Mg23La6Sb (Fm-3m, no. 225) | ML-DFT (r2SCAN) (remark: probably metallic, and in good metals electrons carry most of the heat) | minimum lattice thermal conductivity: 0.635 W/mK
ScAu2 (Fd-3m) | ML-DFT (r2SCAN) (remark: probably metallic, and in good metals electrons carry most of the heat) | minimum lattice thermal conductivity: 0.591 W/mK